Sr2La3Si3O12F (space group P63/m); ML-HSE06; predicted bandgap 6.6 eV